Neural-network predictions for materials that may not exist:

With ML-r2SCAN shifted to the HSE06 gap, we obtain for CoOSeSr [P6<sub>3</sub>mc, hexagonal] a Δn(λ → ∞) of 0.173.